Surrogate-model predictions

{"compound": "Si-I", "system": "Fe interstitial complexed with a C interstitial (Fe_i–C_i)", "method": "ML-HSE06", "remark": "shallow levels aren't counted", "(-/0) CTL below the CBM [eV]": 0.1}